Estimates, from a fitted model

Columns: ML-estimated melting point [K]; ML-estimated Debye θ [K]; ML-estimated total thermal conductivity [W/m·K]; ML-estimated volume per atom [Å³ per atom]
TbBe13 = 1915 903 48.8 9.63
CuIn2S3I = 1111 204 1.32 25.5
Rb3YCl6 = 1045 171 0.95 34.6
MnSmGaO4 = 1805 464 4.03 12.63
SrSn2 = 1144 210 2.18 32.0
CoI3 = 564 122 1.08 33.9
BaBi2O4 = 1151 184 1.63 19.15
Cd0.04Ca0.96O = 2765 616 12.3 13.87
AuI3 (auric iodide) = 504 104 0.71 37.5
Ta5Sn3 = 2070 246 6.6 19.19
Sr26Al8Sb9 = 1295 212 0.90 35.4
EuCdSiSe4 = 1245 200 1.08 26.7
ZrRh5 (space group Cmmm) = 2059 410 34.0 14.87
Cs6Ag9SeS3I7 = 932 113 0.208 34.8
FeH2 = 897 640 21.1 6.18
RhB2 = 1771 593 49.4 8.92